According to ML-r2SCAN+rVV10, the (112) surface of CaGa2In2 [I4/mmm] has a surface energy of 0.63 J/m².
According to ML-DFT-r2SCAN, the (013) face of Ti5Nb5V14 [Amm2] has a surface energy of 2.29 J/m².
According to ML-DFT-r2SCAN, the (3-2-12) face of Mg7Si6PoF42 [R-3] has a surface energy of 0.67 J/m².
At the ML-DFT-r2SCAN level, the (10-10) face of Hf4PbO2 [P63/mmc] shows a surface energy of 1.26 J/m².
At the ML-r2SCAN+rVV10 level, the (021) surface of Li6BAs(AsO4)2 [Imm2] shows a surface energy of 0.51 J/m².
According to ML-r2SCAN+rVV10, the (001) face of Ba12Rh5Ag [C2/m] has a surface energy of 0.28 J/m².
According to ML-r2SCAN+rVV10, the (102) surface of In4Al15GaAs20 [P1] has a surface energy of 0.88 J/m².
According to ML-DFT-r2SCAN, the (131) face of Sr3Pd2Bi3 [Cmcm] has a surface energy of 0.59 J/m².